| formula | theory | remark | barrier height Φ_Bn [eV] |
|---|---|---|---|
| R3̄m Ti₈C₅ (011̄2)/P3̄m1 Mg₃Nb₆O₁₁ (101̄0), coincidence cell 2 | ML-r2SCAN+rVV10 with HSE06 band edges | this method failed a lab check | 0.49 |
| Pm-3m TmMg(110) on P-421m BaTe3(100) | ML-r2SCAN+rVV10 with HSE06 band edges | this method failed a lab check; 4f levels left out | 0.73 |